Y3HfZr3Mo2N11 [C2/m] by ML-DFT (r2SCAN) -> plasma frequency 1.57 eV